Predictions of a model fitted to DFT for real and hypothetical materials (not calculations):

With ML-r²SCAN+rVV10, we obtain for C24H26CuO4 (P-1) a zero point energy of 209 meV/atom.

Calculations on monoclinic Sr$_3$Ca$_3$Ge$_2$P$_2$N$_4$ (P2$_1$/m) with ML-r²SCAN+rVV10 yield a Debye temperature of 411 K.

With ML-r²SCAN, we obtain for tetragonal IrSc$_4$Co$_5$ intermetallic (P4/mmm) a density of 7.5 g/cm³.

Calculations on Sr2PdPt3Al4 (P-4m2) with ML-r²SCAN yield a states at the Fermi level of 0.49 per eV per atom.

With ML-r²SCAN+rVV10, we obtain for trigonal Zn$_4$BiSb$_{13}$Se$_2$ (P3) a reflectance (633 nm) of 54 %.

Calculations on the IrO$_2$(110) [P4$_2$/mnm]/KNiF$_3$(110) [Pm$\bar{3}$m] interface with ML-r²SCAN+rVV10 yield a shortest distance across of 2.0 Å.

Calculations on FeCo3Ni4 (P-6m2) with ML-r²SCAN yield an interband ε2 (1.5 eV) of 35.

Calculations on orthorhombic Gd$_3$Ag$_4$Cd$_2$ intermetallic (Amm2) with ML-r²SCAN yield a magnetisation of 0.03 T.

Calculations on the V$_{\mathrm{W}}^{0}$ defect in cubic W$_2$NbSn intermetallic (Fm$\bar{3}$m) (W-rich regime) with ML-r²SCAN yield a change of net moment of 0.0 μB.

With ML-r²SCAN, we obtain for orthorhombic erbium nickel carbide (Er$_4$Ni$_{13}$C$_4$) (Cmmm) a Young's modulus of 190 GPa.

Calculations on tetragonal CaZnTi$_3$ intermetallic (I4mm) with ML-r²SCAN yield a permittivity at 633 nm (ε1) of -2.

Calculations on monoclinic hafnium iodide (C2/c) with ML-r²SCAN + SOC yield a valence spin splitting of 0.0 meV.